ML-r2SCAN+rVV10 with HSE06 band edges gives Sn(100) on Sb2O3(100) (valentinite structure) a φ_Bn of 1.25 eV.
ML-r2SCAN+rVV10 with HSE06 band edges gives the Pt(111)/B2O3(01−11) interface a φ_Bn of 4.28 eV.
ML-r2SCAN+rVV10 with HSE06 band edges gives the Re(0001)/NaCl(001) interface a φ_Bn of 2.85 eV.
ML-r2SCAN+rVV10 with HSE06 band edges gives Al3Sc(111) on Y2O3(110) (bixbyite structure) a φ_Bn of 1.72 eV.